non-crystalline Mg40In28Te20S12 | ML-r2SCAN+rVV10 (remark: a learned potential made the glass) | density ρ 4.5 g/cm^3
non-crystalline 52PbO–48SnO2 (mol%) | ML-r2SCAN+rVV10 (remark: a learned potential made the glass) | density ρ 7.4 g/cm^3
amorphous Sn73Hf22Si5 oxide | ML-r2SCAN+rVV10 (remark: a learned potential made the glass) | density ρ 7.0 g/cm^3
non-crystalline Mg33S67 | ML-r2SCAN+rVV10 (remark: a learned potential made the glass) | density ρ 2.5 g/cm^3
amorphous Si–B–O–N (20.5 at.% Si, 17.4 at.% B, 52.2 at.% O and 9.9 at.% N) | ML-r2SCAN+rVV10 (remark: a learned potential made the glass) | density ρ 2.1 g/cm^3
non-crystalline 58.3La2O3–26.9Nb2O5–14.8SiO2 (mol%) | ML-r2SCAN+rVV10 (remark: a learned potential made the glass) | density ρ 5.6 g/cm^3
amorphous Ag32Se68 | ML-r2SCAN+rVV10 (remark: a learned potential made the glass) | density ρ 6.1 g/cm^3
non-crystalline Hf0.66Lu0.34O1.032N0.532 | ML-r2SCAN+rVV10 (remark: a learned potential made the glass) | density ρ 9.8 g/cm^3
non-crystalline As28Ge17S55 | ML-r2SCAN+rVV10 (remark: a learned potential made the glass) | density ρ 3.1 g/cm^3
amorphous Co59Si20Nb21 | ML-r2SCAN (remark: a learned potential made the glass) | density ρ 8.1 g/cm^3
amorphous La46Te41B13 oxynitride with 11% N | ML-r2SCAN+rVV10 (remark: a learned potential made the glass) | density ρ 5.6 g/cm^3
non-crystalline 42.9In2O3–34.3SnO2–22.9GeO2 (mol%) | ML-r2SCAN+rVV10 (remark: a learned potential made the glass) | density ρ 6.5 g/cm^3
non-crystalline 67HfO2–19SiO2–14ZrO2 (mol%) | ML-r2SCAN+rVV10 (remark: a learned potential made the glass) | density ρ 7.6 g/cm^3
non-crystalline Sb31As37Ba32 | ML-r2SCAN+rVV10 (remark: a learned potential made the glass) | density ρ 5.4 g/cm^3
amorphous Al62Ba26B12 oxynitride with 47% N | ML-r2SCAN+rVV10 (remark: a learned potential made the glass) | density ρ 3.9 g/cm^3
amorphous La56Ga44 oxynitride with 14% N | ML-r2SCAN+rVV10 (remark: a learned potential made the glass) | density ρ 5.9 g/cm^3